Estimates, from a fitted model

Columns: ML-estimated band gap [eV]; ML-estimated bulk modulus [gigapascals]; ML-estimated enthalpy of formation ΔH_f [eV/atom]
Nd2NiB8O16 4.5, 130, -2.84
ErAg0.3Li0.7Te2 1.4, 41, -1.31
In0.8Ni0.2TaO4 4.2, 200, -2.60
RuGeS 1.0, 150, -0.47
Cs0.02Ag2.98AsO4 1.7, 76, -0.83
CuGa0.84In0.16Se2 1.5, 65, -0.57
VMoH3O7 3.2, 31, -1.69
AgIn0.92Ga0.08Te2 1.0, 36, -0.29
F-43m Cs3Cd2In3S8 3.0, 27, -1.05
P21 Zn0.98Ca0.02I2O6 3.9, 23, -0.70
Rb1.96K0.04BaNb2Se11 1.5, 19, -0.98
Rb3Sr9Ga5Br6O15 4.7, 50, -2.64
LiB(CO)4 4.0, 31, -1.15
La3S(ClO2)3 5.9, 79, -3.05
Sn2SbS1.78Se0.22I3 1.6, 20, -0.40
NaSr2YS6 2.6, 45, -1.82
Li0.15Ag0.85InS2 1.9, 56, -0.60
LaLu0.7Y0.3O3 5.4, 150, -3.84
ErGa0.15In2.85S6 1.6, 68, -1.14
Mg2Ge0.21C0.79 1.3, 80, -0.14
Lu1.25Gd0.75Si2O7 6.9, 160, -3.55
Sb2Pb0.85Ca0.15O6 3.6, 100, -1.64
BaEr2S2.8Se1.2 2.7, 62, -2.38
RuS1.72Se0.2 1.3, 180, -0.68